Estimates, from a fitted model

For each compound: ML-estimated highest phonon frequency [cm⁻¹]; ML-estimated Debye temperature θ_D [K]
HgN2: 1358 149
ScCu3S3: 359 324
NbGd4I4: 183 157
KCr3H6Se2O14: 2096 471
Rb2MoSe4: 359 133
CuPdF6: 592 290
Bi4SbTe2AsO16: 851 278
Te5BeCd4: 424 175
CoGe0.4Si0.6: 421 509
Ta2Bi4O11: 878 298
ZrTaV: 265 206
Er2In2NiB2O10: 1144 469
MgCr2Se4: 313 266
B2O2.88Te0.12: 1667 533
VTbSe4: 321 209
Cs2TmCl5: 278 154
GeMoO4: 823 623
Ba2N3: 1402 231
CaFe5Ni8 [Fd-3m]: 321 400
GdHg2I4Br3: 223 101
W3Fe5Si2: 405 441
CaAlGeH: 1210 388
BaMg2N2: 510 447
AgSe2Cl: 262 152
Ca2MnGa2SiO8: 954 414
EuFe2Sb2: 233 201
Gd2Fe4O9: 743 496
NiPRu [P-62m]: 426 381
TiCoAs: 328 482
Au0.8Pd0.2: 158 187
Mn0.4Fe0.6CO3: 1444 497
Eu2Ho2O7: 606 387